Surrogate-model predictions

| Compound | Functional | Remark | Work of separation [J/m²] |
|---|---|---|---|
| K2Se(111) with a V5Si3(101) overlayer | ML-estimated r2SCAN+rVV10 | this method failed a lab check: work of separation | 0.89 |